Approximate values: calculated results with some random noise added.

Evaluating the E(d = 4.33 Å) − E(nearest pair) for q = +2 (lowest found) for the Si_Ge-Vac_O complex in rutile germania (P42/mnm, #136) with approximate r2SCAN gives 0.1 eV.
The approximate HSE06 result for the metastable E_c − ε(−/0) of the Zr_Ga-Vac_Ga complex in β-gallium(III) oxide (remark: Zr_Ga–v_Ga can rearrange into a lower defect) is 2.6 eV.
At the approximate r2SCAN+rVV10 level, the unrelaxed separation energy per unit area for monolayer h-BN on Mo(100) is about 1.62 J/m2.
The metastable ε(3−/2−) − E_v for the Al_La-Vac_La complex in A-type lanthana (remark: Al_La–v_La can rearrange into a lower defect), according to approximate HSE06, is 1.47 eV.
We report the approximate r2SCAN with HSE06 band edges barrier height Φ_Bn for the HfNi2Ga/c-BN(001) contact (remark: this method failed its lab check) as about 3.5 eV.
According to approximate r2SCAN, the unrelaxed interfacial separation energy per unit area for the AlSn/a-ZrO2 interface (remark: a learned potential made the glass) equals 1.18 J/m2.
In approximate HSE06 with spin–orbit coupling, the valence-band offset (first layer minus the second layer) associated with the AlSb/Al0.125In0.875As interface (substrate: InAs(001)) is 0.45 eV.
The entry for the Zn_In-F_i complex in bixbyite indium(III) oxide (remark: Zn_In–F_i(+1) can rearrange into a lower defect; Zn_In–F_i can rearrange into a lower defect; the host may rearrange around Zn_In(+1); F_i can rearrange into a lower defect) records the approximate HSE06 binding energy of the complex ((Zn_In-F_i)^{+} formed from Zn_In^{+} + F_i^{0}, positive = bound) as about 0.15 eV.
With exchange and correlation described by approximate r2SCAN+rVV10 with HSE06 band edges, the conduction-band offset (top layer minus the bottom layer) for a vertical Sb2Te3/SnS2 heterostructure of monolayers (remark: unreliable, as it has next to no gap) is about 0.16 eV.
Density functional theory with approximate HSE06 with spin–orbit coupling puts the valence-band offset (first layer minus the second layer) for Zn0.1875Mg0.8125S/Zn0.125Cd0.5Mg0.375S on ZnSe(001) at -0.53 eV.
